Surrogate-model predictions

crystal; space group; case; method; result
rutile GeO2; P42/mnm; As_Ge-La_Ge pair; ML-estimated HSE06; binding energy for As_Ge(+1) + La_Ge(-1) → As_Ge–La_Ge(0) 0.68 eV
GaP; -; mobile interstitial Pd in charge state 0, zinc-blende; estimated r2SCAN; long-range migration barrier 0.44 eV